Estimates, from a fitted model

For each compound: ML-estimated formation enthalpy [eV/atom]; ML-estimated incompressibility [gigapascals]
cesium lithium cerium chloride (Cs2LiCeCl6): -2.49 21.4
Na2S3Si (Cc): -1.23 28.1
cesium arsenide (CsAs3): -0.32 12.2
Na2H6C4S2O7F6: -1.40 14.6
Ca3TeO6: -2.73 130
AgCl6Li2Sm: -2.01 30.3
H4Si: 0.03 3.52
Sb2SI2O11: -1.11 40.3
magnesium zirconium oxide (Mg2ZrO4): -3.40 145
iron iodide (FeI): -0.27 22.4
SrMg(SiO3)2 (R-3c): -3.33 104
TlC2IF2 (Pca21): -0.80 13.4
cesium calcium tungsten chloride (Cs2CaWCl8): -1.92 16.2
OCd13: -0.12 54
Sr4N3: -0.70 59
aluminum gallium antimonide (Al0.8Ga0.2Sb): -0.26 57
Ca5Ge2N6: -0.95 102
K2HfBr6: -1.89 14.0
rubidium tantalum iron oxide (Rb9Ta2Fe3O14): -2.14 49.8
Rb2NaLaBr6: -2.12 14.8
Ca2TiSi2O8: -3.33 98
lithium indium aluminum nitride (Li3In0.7Al0.3N2) (Ia-3): -0.65 90
ScF2: -3.69 87
PAg3: 0.03 81
praseodymium silicide (PrSi5): -0.24 89
HgO6: 0.08 18.8
PS7Tl3Y2: -1.17 35.5
CaGa3Fe24Rh5 intermetallic: -0.13 149
Al3Bi2SeI12Cl7: -0.81 11.2
La4SrSe3O6: -3.12 80
barium nickel chromium oxide (Ba2NiCrO6) (I4/m): -2.35 111
LaTeF: -2.99 71